Compound; Space group; Method; C66 [GPa]
orthorhombic CoIr3Te3Zn; #47; ML-r²SCAN; 56